formula	method	remark	result
amorphous Ga0.14Sb0.22S0.64	ML-r2SCAN+D3	a learned potential made the glass	estimated band gap (tail states excluded) 1.7 eV
amorphous Fe0.39Hf0.21Ta0.04B0.36	ML-DFT (r2SCAN)	a learned potential made the glass	mass density (ρ) 10.1 g/cc